Estimates, from a fitted model

# ML-estimated Debye temperature [K]; ML-estimated energy of formation [eV/atom]
SmSi₆W₆, 468, -0.35
TmInB2, 378, -0.51
BaCuSbF, 227, -1.84
P4/mmm Ge5RhF, 309, -0.53
HAl₂SiC (No. 63), 623, -0.15
TmHfZrNbV, 197, -0.07
Pr0.98Sb0.6885As0.1215Te1.21, 220, -1.35
NaDyCrNiO₆, 419, -2.30
NaGaSn (No. 129), 214, -0.21
CaNi₃Si₇, 556, -0.41
TaGeNi2, 231, -0.40
Ba₅Bi₆Al₂, 147, -0.87
CeIrB₄Ge₂, 432, -0.54
CuRh₂Se₃.₅₄Te₀.₄₆, 194, -0.44
LaRh₂Ge₂, 314, -0.92
GaNbTi, 371, -0.40
NbGaW3, 356, -0.07
TbCu₄Ag (No. 216), 273, -0.22
Eu₅In₄Ge₅, 204, -0.66
BaMn2Sn9, 204, -0.23
Na0.25K0.75Cl, 245, -2.23
Ta₃In₆GaPd₃, 256, -0.29
Mn₂SiAl, 557, -0.33
RbFeBr₄, 121, -1.17